Estimated by a model fitted to DFT

1. Fm-3m SrF2(111) on Immm Rb2PtS2(011): ML-r²SCAN+rVV10 work of separation 0.3 J/m²
2. cubic Al(111)/monoclinic Al2Ge2O7(100) interface: ML-r²SCAN+rVV10 (remark: this method failed a lab check: work of separation) work of separation 1.59 J/m²
3. interface between Os(0001) and VN(001): ML-r²SCAN+rVV10 (remark: this method has passed no lab check, and failed one on pairs that react) work of separation 2.85 J/m²
4. Pm-3m PdCu3(110) on P4/mbm KAlF4(001): ML-r²SCAN+rVV10 (remark: this method failed a lab check: work of separation) work of separation 0.32 J/m²
5. P21/m Ta2Se3(10-1) on P2/c ScTaO4(010): ML-r²SCAN+rVV10 (remark: this method failed a lab check: work of separation) work of separation 0.31 J/m²
6. R-3m CuInO2(01-12) on Cmcm CaPtO3(001): ML-r²SCAN+rVV10 work of separation 1.61 J/m²
7. monoclinic CuNbO3(110)/orthorhombic YF3(010) interface: ML-r²SCAN+rVV10 work of separation 0.77 J/m²
8. rhombohedral Ni3S2(10-11)/cubic Ag(111) interface: ML-r²SCAN+rVV10 work of separation 1.4 J/m²